formula	space group	system	theory	remark	(0/−) acceptor level above the valence band [eV]
CsAsF6	R-3m, No. 166	Mo_As	ML-HSE06	further charges may be stable	6.6
ordered Hf0.875Zr0.125O2	P1, No. 1	Si_Zr	ML-HSE06	further charges may be stable	4.7
HgS	P3221, No. 154	N_S	ML-r²SCAN+rVV10 with HSE06 band edges	further charges may be stable	1.1
NaZnP	P63/mmc	Na vacancy	ML-r²SCAN with HSE06 band edges	further charges may be stable	0.0
ordered Cd0.75Zn0.25Te	P-43m, No. 215	Li_Cd	ML-HSE06	further charges may be stable	0.1
Na4Ga3Cu3Sn3Pt2Se16	P-1, No. 2	substitutional vanadium on the gallium site	ML-HSE06	further charges may be stable	1.2
CdTe	F-43m	N on Te's site	ML-r²SCAN+rVV10 with HSE06 band edges	further charges may be stable	0.1
BaMn2O3	Fdd2, No. 43	Ba_i	ML-r²SCAN with HSE06 band edges	further charges may be stable	2.7
Na2S	Fm-3m, No. 225	Br_S	ML-HSE06	further charges may be stable	3.8
Y2Se3	Fddd, No. 70	Te_Se	ML-HSE06	further charges may be stable	2.5
MgGeO3	Pbca	Be on Mg's site	ML-DD-RSH-CAM	further charges may be stable	7.0
Ca3Ga2P4	C2/c, No. 15	Mg_Ga	ML-HSE06	further charges may be stable	0.0